# Machine-learning estimates for possibly hypothetical materials (not simulated directly)

When Ba2NaInO4 (P4/mmm) is calculated with ML-r2SCAN, the electron polaron binding is 113 meV.